# Properties predicted by machine learning for materials that may not exist (not calculations)

* BeGa4P4Se in Pmn21: ML-HSE06 with spin–orbit coupling conduction-band effective mass 0.4 m0
* monoclinic NiSn(SO$_4$)$_2$ in C2/m, #12: ML-r2SCAN+U conduction-band effective mass 10 m0
* monoclinic Ba$_2$ZrSnO$_6$ in P2$_1$/c, #14: ML-r2SCAN meta-GGA conduction-band effective mass 0.6 m0
* monoclinic Y$_2$Sc$_4$C$_3$S$_3$ in C2/c, #15: ML-r2SCAN meta-GGA conduction-band effective mass 0.3 m0
* Cs2Ir3S4 in Fmmm: ML-r2SCAN+rVV10 conduction-band effective mass 3 m0
* rhombohedral Pt$_5$Co(PO$_4$)$_6$ in R3, #146: ML-r2SCAN+U conduction-band effective mass 7 m0
* Ti3Cu6Bi2O18 in P4322: ML-r2SCAN+U conduction-band effective mass 4 m0
* Rb2KPu3O12 in P321: ML-r2SCAN+U conduction-band effective mass 5 m0
* triclinic PbLa$_2$TeO$_8$ in P$\bar{1}$, #2: ML-r2SCAN meta-GGA conduction-band effective mass 0.6 m0
* monoclinic C$_{13}$H$_9$BrOS in P2$_1$, #4: ML-r2SCAN+rVV10 conduction-band effective mass 6 m0
* C7H6N2O2S in Pna21: ML-r2SCAN+rVV10 conduction-band effective mass 6 m0
* triclinic C$_{14}$H$_{18}$N$_2$O in P$\bar{1}$, #2: ML-r2SCAN+rVV10 conduction-band effective mass 6 m0